Surrogate-model predictions

Calculations on the B–B complex (B_Al–B_Al) in θ-Al2O3 with estimated HSE06 hybrid DFT (remark: shallow levels aren't counted) yield a donor ionization energy (+1/0) of 5.47 eV.